Crystal & Theory & Interfacial energy γ [J m-2] \\
\hline
NbZn3/GaAs(001) stack & ML-r2SCAN & 0.95 \\
HfW2 on H-terminated diamond(111) & ML-r2SCAN & 1.91 \\
ZrGe2/AlGaAs2(001) stack & ML-r2SCAN & 0.17 \\
HfIr3/Si(001) stack & ML-r2SCAN & -0.08 \\
Gd3Si5/InAlAs2(110) stack & ML-r2SCAN & -0.03 \\
CoAl/AlGaSb2(110) stack & ML-r2SCAN & 1.24 \\
Ti2Ga3/AlGaN2(10-10) stack & ML-r2SCAN & 0.98 \\
ZrNi/Ga2AsSb(001) stack & ML-r2SCAN & -0.08 \\
RhBi2/c-BN(110) stack & ML-r2SCAN & 3.65 \\
Ni4B3/InAlP2(001) stack & ML-r2SCAN & 1.11 \\
NbRh/SiGe(001) stack & ML-r2SCAN & -0.10 \\
Ni3Sn4 on SiGe(001) & ML-r2SCAN & 0.78 \\
ZrSi2/AlGaN2(0001) stack & ML-r2SCAN & 0.75 \\
In on CdTe(110) & ML-r2SCAN & 0.10 \\
MgPd/ZnS(110) stack & ML-r2SCAN & 0.39 \\
WP2/Si(110) stack & ML-r2SCAN & 1.37 \\
MnSi on SiGe(110) & ML-r2SCAN & 2.16 \\
Mo/Cd2SeTe(001) stack & ML-r2SCAN & 1.35 \\
Pt7Cu on AlAs(001) & ML-r2SCAN & -0.94 \\
Nb3Ga/c-BN(001) stack & ML-r2SCAN & 3.39 \\
Sc5Si3 on H-terminated diamond(001) & ML-r2SCAN & 1.76 \\
SrGe/ZnO(0001) stack & ML-r2SCAN & -1.45 \\
Hf2Pd/F-terminated diamond(111) stack & ML-r2SCAN & -4.02 \\
CoAl on GaAs(110) & ML-r2SCAN & 1.45 \\